Machine-learning estimates (not first-principles results)

Calculations on C10 Cu1 N7 Na7 O1 (P-1, #2) with ML-hybrid DFT (HSE06) yield a predicted E_gap of 2.87 eV.
Calculations on Mo3 Nb3 S12 Zr2 (R-3, #148) with ML-hybrid DFT (HSE06) yield a predicted E_gap of 0.05 eV.
Calculations on Au1 Cs1 O12 U2 V2 (Pc, #7) with ML-G0W0 with spin-orbit coupling yield a predicted E_gap of 3.52 eV.
Calculations on C7H14N4O3 (Cc, #9) with ML-hybrid DFT (HSE06) yield a predicted E_gap of 5.70 eV.
Calculations on Al2 Ge1 O12 Si1 V2 (P-1, #2) with ML-DD-r2SCANH with spin-orbit coupling yield a predicted E_gap of 4.92 eV.
With ML-hybrid DFT (HSE06), we obtain for LiONTe (R3m) a predicted E_gap of 2.51 eV.
Calculations on As3 Cu6 P2 Rb4 Se15 (C2, #5) with ML-hybrid DFT (HSE06) yield a predicted E_gap of 1.06 eV.
Calculations on Ni1 O16 Pt12 (P-1, #2) with ML-hybrid DFT (HSE06) yield a predicted E_gap of 0.00 eV.
With an ML model of an optimally tuned hybrid with spin-orbit coupling, we obtain for NaInO3 (R-3) a predicted E_gap of 5.08 eV.
With ML-hybrid DFT (HSE06), we obtain for Fe2 Ge1 Sn1 (P2_1/m, #11) a predicted E_gap of 0.00 eV.
Calculations on Br1 Ga2 Hg4 I1 Te6 (P1, #1) with ML-hybrid DFT (HSE06) yield a predicted E_gap of 1.57 eV.
Calculations on Be1 In2 Te4 (I-4, #82) with ML-hybrid DFT (HSE06) yield a predicted E_gap of 1.75 eV.
With ML-hybrid DFT (HSE06), we obtain for cesium iodide (Pm-3m, #221) a predicted E_gap of 4.95 eV.
Calculations on Ba4 Cs2 I2 O13 Ta1 (C2, #5) with ML-hybrid DFT (HSE06) yield a predicted E_gap of 1.33 eV.
Calculations on C4H10HgS2 (C2/c, #15) with ML-hybrid DFT (HSE06) yield a predicted E_gap of 3.89 eV.
With ML-hybrid DFT (HSE06), we obtain for Ba4Sr3Ca3La2Se14 (Cmc21) a predicted E_gap of 1.70 eV.
Calculations on Ba5Mg4Zn (P4/mmm) with ML-hybrid DFT (HSE06) yield a predicted E_gap of 0.00 eV.
With ML-hybrid DFT (HSE06), we obtain for Y2CoCuO6 (P21/c) a predicted E_gap of 1.96 eV.
Calculations on In3 P1 Te5 (Fdd2, #43) with ML-hybrid DFT (HSE06) yield a predicted E_gap of 0.80 eV.
Calculations on Mg2 O7 Sb2 (Fd-3m, #227) with ML-GW (G0W0 from r2SCAN) yield a predicted E_gap of 4.04 eV.
With ML-GW (G0W0 from r2SCAN), we obtain for β-manganese tetraborate a predicted E_gap of 7.76 eV.
With ML-hybrid DFT (HSE06), we obtain for Fe3 Mg1 Mn4 O24 Sc7 (R3, #146) a predicted E_gap of 3.31 eV.
With ML-hybrid DFT (HSE06), we obtain for As4 Cr2 O13 (P2_1/c, #14) a predicted E_gap of 4.29 eV.
With an ML model of an optimally tuned hybrid with spin-orbit coupling, we obtain for Ag2 Ce1 Na2 S4 (C2/m, #12) a predicted E_gap of 1.91 eV.
Calculations on Ca3Al2F12 (Ia-3d) with ML-hybrid DFT (HSE06) yield a predicted E_gap of 9.57 eV.
Calculations on NASICON-type silver zirconium phosphate with an ML model of an optimally tuned hybrid with spin-orbit coupling yield a predicted E_gap of 7.48 eV.
With ML-hybrid DFT (HSE06), we obtain for NiH14C10N2O6 (Cm, #8) a predicted E_gap of 4.36 eV.
Calculations on Cl2 Ga1 H1 (C2/c, #15) with ML-hybrid DFT (HSE06) yield a predicted E_gap of 5.89 eV.
Calculations on Bi6Mo2TeO18 (C2/m) with ML-hybrid DFT (HSE06) yield a predicted E_gap of 3.10 eV.
Calculations on Sn4Te5 (P-3m1) with ML-hybrid DFT (HSE06) yield a predicted E_gap of 0.00 eV.
With ML-hybrid DFT (HSE06), we obtain for CaBiGaO4 (Cmcm) a predicted E_gap of 2.72 eV.
With ML-hybrid DFT (HSE06), we obtain for Al1 Ge2 La1 O7 (R3, #146) a predicted E_gap of 5.38 eV.